ML estimates for materials that may not exist (not first-principles results):

Formula	Space group	Case	Method	E_mig [eV]
tetragonal Ba3AlS5	I4/mcm	S vacancy hopping, path: the easiest	ML-r2SCAN on a learned potential's paths	0.69
zincblende LaN	-	N vacancy hopping, ion charge: -3, path: the easiest	ML-r2SCAN on a learned potential's paths	1.58
hexagonal Zn5Ge3	P63/mcm	interstitial Zn (Zn_{i}) diffusion, path: the easiest	ML-r2SCAN on a learned potential's paths	0.19
monoclinic In5S8	C2/m	S vacancy hopping, ion charge: -2, path: the easiest	ML-r2SCAN on a learned potential's paths	0.86
cubic Ta3Si	Pm-3n	Ta vacancy hopping, path: the easiest	ML-r2SCAN on a learned potential's paths	0.93
hexagonal MgSe	P63mc	Mg vacancy hopping, ion charge: 2, path: the easiest	ML-r2SCAN+rVV10 on a learned potential's paths	0.74
B33 ZrCo	-	Co vacancy hopping, path: the easiest	ML-r2SCAN on a learned potential's paths	1.23
rhombohedral LiAsO3	R3c	interstitial Li (Li_{i}) diffusion, ion charge: 1, path: the easiest	ML-r2SCAN on a learned potential's paths	0.57
orthorhombic Sc6Co2Ni	Immm	interstitial Co (Co_{i}) diffusion, path: the easiest	ML-r2SCAN on a learned potential's paths	0.77
triclinic CsRaBiTeO6	P1	Te vacancy hopping, ion charge: 1, path: the easiest	ML-r2SCAN on a learned potential's paths	2.51
hexagonal Pt	P6/mmm	Pt vacancy hopping, path: the easiest	ML-r2SCAN on a learned potential's paths	1.15
MgInAlS4	R3m	Al migration by the vacancy mechanism, charge: 2, path: the easiest	ML-HSE06 on a learned potential's paths	1.13
trigonal Mo2C	P-31m	interstitial Mo (Mo_{i}) diffusion, path: the easiest	ML-r2SCAN on a learned potential's paths	0.81
tetragonal Sc2SbS5	P-42m	S vacancy hopping, path: the easiest	ML-r2SCAN+rVV10 on a learned potential's paths	0.77
Zn4InAlO7	P63/mmc	Zn migration by the interstitial mechanism, charge: 2, path: the easiest	ML-r2SCAN on a learned potential's paths	0.78
monoclinic SrAgSbS3	P21/m	interstitial Ag (Ag_{i}) diffusion, ion charge: 1, path: the easiest	ML-HSE06 on a learned potential's paths	0.25
Sn2MoO4	Pbam	Mo migration by the vacancy mechanism, charge: 2, path: the easiest	ML-r2SCAN on a learned potential's paths	1.65
CaO	Fm-3m	O migration by the vacancy mechanism, charge: -2, path: the easiest	ML-HSE06 on a learned potential's paths	1.95
GaAlSi2	I-42d	Al migration by the vacancy mechanism, charge: 3, path: the easiest	ML-r2SCAN on a learned potential's paths	1.07
FrErTa3H3S8	P21/m	Fr migration by the interstitial mechanism, charge: 1, path: the easiest	ML-HSE06 on a learned potential's paths	0.61
rhombohedral Y2Se2S	R-3m	Y vacancy hopping, ion charge: 3, path: the easiest	ML-r2SCAN+rVV10 on a learned potential's paths	1.43
Na6MnS4	P63mc	S migration by the interstitial mechanism, path: the easiest	ML-HSE06 on a learned potential's paths	0.76
Ba2CuO3	Immm	O migration by the vacancy mechanism, charge: -2, path: the easiest	ML-HSE06 on a learned potential's paths	1.05
Ti3SiC2 MAX phase	-	interstitial Ti (Ti_{i}) diffusion, path: the easiest	ML-r2SCAN on a learned potential's paths	1.49